Estimated by a model fitted to DFT

a film of orthorhombic HfSi₂(010) on hexagonal GaN(101̄0) was studied in ML-predicted r2SCAN+rVV10 (remark: this method failed a lab check: work of separation), where its work of separation equals 2.24 J/m^2.

Within ML-predicted r2SCAN+rVV10, a film of tetragonal V₅Si₃(100) on orthorhombic Ag₂O₃(010) (remark: this method failed a lab check: work of separation) is found to have a work of separation of 8.21 J/m^2.

Within ML-predicted r2SCAN+rVV10, a film of tetragonal CoPt(001) on cubic DyH₂(110) is found to have a work of separation of 2.75 J/m^2.

Within ML-predicted r2SCAN+rVV10, a film of Chevrel-phase Mo₃Te₄(101̄1) on tetragonal LiOH(001) (remark: this method failed a lab check: work of separation) is found to have a work of separation of 0.3 J/m^2.